Learned estimates of DFT results for possibly hypothetical materials:

[ML-r2SCAN+rVV10 with HSE06 band edges] Fe(110) deposited on M′-fergusonite-structured YTaO4(010): electron barrier = 1.14 eV
[ML-r²SCAN] TaPd2 on Cd2SeTe(110): interface energy = 0.79 J/m²
[ML-r²SCAN] Zn2HfSnW2O12 [#18]: shear modulus = 64 GPa
[ML-r²SCAN] LaPtSn6 intermetallic [#123]: resistivity at 300 K = 47 μΩ cm
[ML-HSE06 + SOC] Ga0.4375Al0.5625As/Ge heterostructure on a (001) InP substrate (remark: this method failed a lab check): hole barrier from the first layer into the second = -0.84 eV
[ML-r²SCAN] magnesium molybdenum oxide MgMoO3 [#194], neutral O vacancy defect, μ_O at the O-rich limit: defect formation energy = 5.12 eV
[an ML model of the study of adsorption in HSE06+D4 (starting from r2SCAN's structures)] niobium tungsten oxide Nb2WO8 [#31], (120) surface plane: adsorption energy of CO by HSE06+D4 = -0.77 eV
[ML-r2SCAN+rVV10 with HSE06 band edges] P-1 HfZrO4(001) [baddeleyite (001)] on C2/m HgCdO2(100): valence offset (film less substrate) = -0.83 eV
[ML-HSE06] sodium barium antimonide Na4BaSb2 [#166], (21-31) surface plane, from the bulk band edges: ionization potential = 3.13 eV
[an ML model of a dielectric-dependent hybrid + SOC] CaHfO3/K0.5Ag0.5Ta0.5Nb0.5O3 heterostructure on a (001) SrTiO3 substrate (remark: this method failed a lab check): electron barrier from the first layer into the second = -3.07 eV
[ML-RPBE] Zn2BAl2 [#139], (110) surface plane: adsorption energy of H by RPBE = -0.15 eV
[ML-r2SCAN+rVV10 with HSE06 band edges] P4/nmm PbBrF(001) with a P-4m2 InGaP2(001) [zincblende (100)] overlayer: valence offset (film less substrate) = 2.50 eV
[ML-RPBE] Am2Ta2O7 [Fd-3m], (331) surface: adsorption energy of H by RPBE = -0.60 eV
[ML-RPBE] LaRh2Al5 intermetallic [#71], (103) surface plane: adsorption energy of N by RPBE = -0.97 eV
[ML-r2SCAN with hybrid band edges] amorphous Al0.5Sm0.5O1.09N0.27 on InAlAs2 (remark: a learned potential made the glass; this method failed a lab check; 4f levels left out): electron barrier = 1.63 eV
[ML-r²SCAN] Rb2GeF6 [P-3m1], at 300 K: isotopically pure lattice thermal conductivity = 1.24 W/(m K)
[ML-r²SCAN] Ir dissolved in Ru at 700 K: free energy of segregation to grain boundaries = -0.16 eV
[ML-r²SCAN] (Zr,Y)Ox-inserted amorphous SiO2/HfO2 (inserted cations: 75% Zr, 25% Y) (remark: a learned potential made the glass; this method failed a lab check; the HfO2 is largely crystalline): threshold shift = -0.152 V
[ML-r2SCAN+U] Li2V3Fe2O10F5 [#148]: hole mass = 6.5 m_e
[ML-r²SCAN] ThCo2Ni2 intermetallic [#139]: resistivity at 300 K = 26.4 μΩ cm
[an ML model of a dielectric-dependent hybrid + SOC] SrHf0.5Ge0.5O3/LaAl0.75Lu0.25O3 on K0.5Ag0.5Ta0.5Nb0.5O3(001) (remark: this method failed a lab check): hole barrier from the first layer into the second = -0.61 eV
[ML-HSE06 + SOC] GaAs/In0.75Ga0.25P0.75Sb0.25 on GaAs(110) (remark: this method failed a lab check): electron barrier from the first layer into the second = -0.13 eV
[ML-r2SCAN+rVV10] amorphous Sb10Ga2Te88 (remark: a learned potential made the glass): formation energy = 0.08 eV/atom
[ML-r2SCAN with HSE06 band edges] Cd4BeO5 [I-4], F on O's site (remark: further charges may be stable): transition level above valence band (+1/0) = 1.64 eV
[ML-DD-r2SCANH with spin-orbit coupling] La7Hf3SbWO21 [#29]: predicted band gap = 3.32 eV
[ML-r²SCAN] Pt [#225], Cu as a dilute alloying solute: heat of solution from its element = -0.45 eV
[ML-r²SCAN] β-W, Zn as a dilute alloying solute: heat of solution from its element = 0.99 eV
[ML-r2SCAN+rVV10] Pm-3m ErMg(111) on Fddd TiSi2(001) (remark: this method failed a lab check): work of separation = 2.75 J/m²
[ML-r²SCAN] (Al,Pr)Ox-inserted amorphous SiO2/HfO2 (inserted cations: 50% Al, 50% Pr) (remark: a learned potential made the glass; this method failed a lab check; the HfO2 is largely crystalline): threshold shift = -0.328 V
[ML-r²SCAN] AlCd on top of a-Al2O3, with 4.5 interfacial O atoms per nm² (remark: a learned potential made the glass): unrelaxed work of separation = 2.95 J/m²
[ML-r²SCAN] Dy3Se4 [I-43m]: bulk modulus = 71 GPa
[ML-r2SCAN with HSE06 band edges] Cu2CdSiSeS3 [#8], Se vacancy defect, at the allowed chemical potentials that minimize its formation energy (remark: further charges may be stable): formation energy with Fermi level in mid gap = 1.83 eV